| compound | symmetry | case | functional | remark | result |
|---|---|---|---|---|---|
| aluminum hafnium zirconium oxide glass (Hf/(Al+Hf+Zr) = 0.39, Zr/(Al+Hf+Zr) = 0.2) | - | - | ML-r²SCAN+rVV10 | a learned potential made the glass | mass density (ρ) 6.5 g/cm^3 |
| PtSiS | Pca2$_{1}$ | - | ML-r2SCAN meta-GGA | without LO-TO splitting | highest-frequency Γ mode without LO–TO splitting 474 cm⁻¹ |
| Hf$_{3}$V$_{12}$Fe$_{3}$Co$_{13}$Ir$_{2}$ | P1 | (001) slab | ML-r2SCAN meta-GGA | - | surface energy per unit area 2.6 J/m2 |
| IrO$_{2}$ (110)–V (110) interface | - | - | ML-r²SCAN+rVV10 | this method failed a lab check | separation work 5.4 J/m2 |
| Bi$_{2}$Sn$_{2}$Te$_{5}$ | R3m | neutral vacant Sn site (VSn), Sn-rich | ML-r²SCAN+rVV10 | - | formation energy E$_{f}$ 0.5 eV |
| ZnBe2Te3 | P63mc | neutral Te vacancy, Te-rich | ML-r²SCAN+rVV10 | - | formation energy E$_{f}$ 3.4 eV |
| Ba$_{2}$IrS$_{4}$ | I4/mmm | - | ML-r²SCAN+rVV10 | - | ΔE$_{f}$ -1.5 eV per atom |
| BaB2Fe2 | P4/mbm | - | ML-r2SCAN meta-GGA | - | free-carrier plasma frequency 1.7 eV |
| C$_{26}$H$_{32}$Br$_{4}$S$_{4}$O$_{2}$Os | P$\bar{1}$ | - | ML-r²SCAN+rVV10 | - | ΔE$_{f}$ -0.1 eV per atom |
| AlNO$_{4}$ | Fdd2 | - | ML-r²SCAN+rVV10 | - | ΔE$_{f}$ -1.5 eV per atom |
| PuS2Cl2 | C2/m | - | ML-G0W0 with spin-orbit coupling | - | estimated band-gap energy 1.9 eV |
| CsRbOsF6 | P312 | - | ML-HSE06 hybrid DFT | - | estimated band-gap energy 2.3 eV |
| Fd-3m Ca2Ta2O7(110) on Fd-3m Ge(100) | - | - | ML-r²SCAN+rVV10 with HSE06 band edges | - | valence band offset (Ca$_{2}$Ta$_{2}$O$_{7}$ relative to Ge) -2.7 eV |
| La$_{4}$Ag$_{3}$Ga | Pmm2 | - | ML-r2SCAN meta-GGA | - | ΔE$_{f}$ -0.3 eV per atom |
| orthorhombic CaB$_{2}$O$_{4}$ (101)/wurtzite-kesterite Ag$_{2}$ZnSiS$_{4}$ (010) heterojunction | - | - | ML-r²SCAN+rVV10 with HSE06 band edges | - | valence band offset (CaB$_{2}$O$_{4}$ relative to Ag$_{2}$ZnSiS$_{4}$) -2.3 eV |
| SiAlYON glass (21.6 at.% Si, 9.9 at.% Al, 5.1 at.% Y, 58.3 at.% O and 5.1 at.% N) | - | - | an ML model of a learned potential | - | mass density (ρ) 2.9 g/cm^3 |
| CuSr$_{2}$Nb$_{2}$MoO$_{9}$ | Cmce | - | ML-r2SCAN meta-GGA | - | ΔE$_{f}$ -2.7 eV per atom |
| Ni$_{4}$Pd | I4/mmm | - | ML-r2SCAN meta-GGA | - | estimated band-gap energy 0.0 eV |
| 1L-SnS supported on Y (0001) | - | - | ML-r²SCAN+rVV10 | - | work of separation without relaxation 4.3 J/m2 |
| interface between Au$_{3}$Si and a-HfO$_{2}$ | - | - | ML-r2SCAN meta-GGA | a learned potential made the glass | ideal work of separation with unrelaxed surfaces 1.4 J/m2 |
| B$_{0.667}$N$_{0.333}$:H glass (46 at.% H, ρ = 1.966 g/cm³) | - | - | ML-r²SCAN+rVV10 | a learned potential made the glass | modulus of elasticity 161 GPa |
| titanium silicon tungsten oxide glass (Si/(Ti+Si+W) = 0.21, W/(Ti+Si+W) = 0.08) | - | - | ML-r²SCAN+rVV10 | a learned potential made the glass | mass density (ρ) 3.8 g/cm^3 |
| KNaAgSeCl | Cmc2$_{1}$ | - | ML-r²SCAN+rVV10 | - | hole effective mass m$_{p}$* 0.8 m_0 |
| amorphous Al59Sc24As17 oxide | - | - | ML-HSE06 hybrid DFT | a learned potential made the glass | estimated bandgap energy with band tails included 5.1 eV |